# Approximate values from a learned model for possibly hypothetical materials

Ag alloyed with Fe (T = 400 K) by ML-r²SCAN => grain boundary segregation free energy -0.09 eV
non-crystalline Ga0.73S0.27 by ML-r2SCAN+D3 (remark: a learned potential made the glass) => formation energy per atom (ΔE_f) -0.49 eV/atom
junction between In0.5Al0.5As and In0.25Al0.75As0.375Sb0.625 on GaSb(110) by ML-HSE06 with spin–orbit coupling (remark: this method failed a lab check) => valence-band offset (In0.5Al0.5As minus In0.25Al0.75As0.375Sb0.625) -0.28 eV
CdZnAs4 (P21/c), (1 0 0) surface plane by ML-r²SCAN => surface energy 0.37 J m⁻²
Zn(0001) on Zr-ended CaZrO3(010) (orthorhombic perovskite structure) by ML-r2SCAN+rVV10 with HSE06 band edges => n-type SBH 2.07 eV
TaMoNiBe3 (R3m) by ML-r²SCAN => estimated band gap 0.00 eV
amorphous Co38Fe20P33B9 by ML-r²SCAN (remark: a learned potential made the glass; the modulus is about 15% above a fully relaxed glass's) => elastic modulus 170 GPa
Hf5Ta2W2C9 (P-3m1) by ML-r²SCAN => shear modulus G 219 GPa
Nb6C5/Si (100) interface, with C segregation by ML-r2SCAN with HSE06 band edges (remark: this method failed a lab check) => n-type SBH 0.37 eV
non-crystalline S0.6Te0.18Ag0.17As0.05 by ML-r2SCAN+rVV10 (remark: a learned potential made the glass) => formation energy per atom (E_form) 0.08 eV/atom
CaY5Sn3 (P63/mcm), (10-10) surface by ML-r²SCAN => surface energy 0.92 J m⁻²
P-6m2 WN(0001) on Fddd RuAl2(001) by ML-r2SCAN+rVV10 with HSE06 band edges (remark: this method failed a lab check) => n-type SBH 0.72 eV
amorphous Si55Mg45 oxynitride with 37% N by ML-r2SCAN+rVV10 (remark: a learned potential made the glass) => density 2.86 g/cm^3
junction between K0.5Na0.5TaO3 and BaSnO3 on BaTiO3(001) by an ML model of a dielectric-dependent hybrid with spin–orbit coupling (remark: this method failed a lab check) => conduction-band offset (BaSnO3 minus K0.5Na0.5TaO3) -0.65 eV
Ti5PdZn6 (Immm) by ML-r²SCAN => free-carrier plasma frequency 2.49 eV
BaSrPd (C2/m) by ML-r2SCAN+rVV10 => estimated band gap 0.00 eV